ML estimates for known or invented materials (not first-principles results).

According to ML-r²SCAN, V2RuPt6Se (C2/m) has a largest spin magnetic moment in an atom-centered sphere of 1.25 μ_B. At the ML-r²SCAN level, hexagonal ZrV12Ge6P3S8 (No. 187) shows a second-order elastic constant C11 of 193 GPa. At the ML-r2SCAN+rVV10 level, Sr2S (P4/nmm) shows a localized surface plasmon resonance quality factor −ε_1/ε_2 at 633 nm of 0.24. According to ML-r²SCAN, tetragonal Li6NiO4 (No. 137) has a phonon free energy at 1000 K of -151 meV/atom. At the ML-r2SCAN+rVV10 level, a RuAl(110)/MoB(110) stack (remark: this method failed a lab check) shows a W_adh (upper limit 2 × metal surface energy) of 4.19 J/m^2. According to ML-r2SCAN+rVV10, non-crystalline silicon boron aluminum oxide (Si0.85B0.09Al0.06O1.925) (remark: a learned potential made the glass) has an average bond length d_avg of 1.606 Å. At the ML-r²SCAN level, tetragonal TaNbAs (No. 139) shows a figure of merit ρ_0λ of 15.2 ×10⁻¹⁶ Ω m². According to ML-r²SCAN, Ti2Cr2TcAs3W (P4/mmm) has a reflectance at a wavelength of 450 nm of 51.2 %. According to ML-r2SCAN shifted to the HSE06 gap, trigonal Ba3PbZr2O9 (No. 164) has a direct absorption onset at α = 1 μm⁻¹ of 4.72 eV. At the ML-r²SCAN level, tetragonal Ca2IrAgRh (No. 123) shows an unscreened intraband plasma energy of 4.62 eV. According to ML-r²SCAN, orthorhombic Zn2PtGeN4 (No. 31) has an integrated molar absorption coefficient of the strongest IR band of 1376 km/mol. At the ML-r2SCAN with spin–orbit coupling level, hexagonal Sr6AlN5 (No. 193) shows a r2SCAN gap with SOC of 0.75 eV.